Estimates from a network trained on simulations

When Nb incorporated on the Hf sublattice in Hf<sub>2</sub>Y<sub>2</sub>O<sub>5</sub>Se<sub>2</sub> (space group I4/mmm, no. 139) (optimal growth conditions for forming the defect) is calculated with ML-r2SCAN with HSE06 band edges (remark: further charges may be stable), the defect formation enthalpy with the Fermi energy at midgap is 1.71 eV.